We used a machine-learned model to estimate what the named method would give for every value below; these are not calculations or measurements. Some random noise has been added.

The estimated r2SCAN+rVV10 value of the work of separation for the Ag(001)/Ta-terminated Ta₂AlC(0001) (211 MAX structure) junction incorporating 13.3 H atoms per square nanometre (remark: this method has passed no lab check, and failed one on pairs that react) is 1.3 J/m².
Method: estimated r²SCAN; property: work of adhesion (energy per area to part the interface into relaxed surfaces, leaving the impurity where the energy is lower); structure: an interface holding 0.15 ML of Zr between Ni(001) and Y₂SiO₅(-111) (X2 oxyorthosilicate structure) (remark: not checked against measurements); value: about 1.7 J/m².
With the estimated r²SCAN functional, the segregation energy (dopant energy at the best interface site minus that inside the semiconductor) for interstitial H at the interface of a-In₀.₉P₀.₁O₁.₆ on Si(001) (remark: an idealized interface; a learned potential made the glass) works out to about -1.87 eV.
This section concerns a Ta-on-Si substitution adjacent to a Ga-on-Ge substitution (Ta_Si–Ga_Ge) in zinc blende Si₀.₅Ge₀.₅ (No. 216, ordered alloy structure), whose binding energy (positive if they attract) (between neutral defects) in estimated HSE is 0.8 eV.
For the complex binding energy (isolated defects minus complex) for neutral pair from neutral constituents for Br on C's site next to interstitial Cu in C (Fd-3m), the estimated HSE value is 1.60 eV.
For diamond cubic elemental silicon containing an extra C atom between lattice sites attached to the S3V complex, the interstitial detachment energy (cost of moving the added interstitial far from the cluster, all species neutral) expected from estimated HSE is about 1.18 eV.
Next is a single N interstitial at the Ge(110) face beneath a layer of Ru (hcp) (remark: an idealized interface), where estimated r²SCAN puts the solute segregation energy (energy with the dopant at its preferred interface site less that with it in the semiconductor) at about -1.8 eV.
What does estimated r2SCAN+rVV10 give for the film-substrate work of separation (including relaxation, with the impurity remaining on the surface where it is more stable) of a film of Zn(0001) on LiCl(001) (rock salt structure) with 0.53 ML of H at the interface (remark: this method failed a lab check: a work of adhesion's change between two substrates)? about 0.3 J/m².
For the binding energy (positive if they attract) (between neutral defects) of the H_F-Br_F associate in fluorite calcium fluoride, estimated HSE yields 0.01 eV.
If estimated r²SCAN is used for a single Li interstitial at the interface of PdGe on Ge(001) (remark: an idealized interface), the resulting segregation energy (best interface site versus semiconductor bulk, negative values favour pile-up) is -1.0 eV.
For B-terminated W₂B(001) (CuAl2 structure) covered first with an amount of N equivalent to 0.31 ML and then with Ag(111) (remark: not checked against measurements), we find the estimated r²SCAN relaxed separation energy per unit area to be 1.0 J/m².
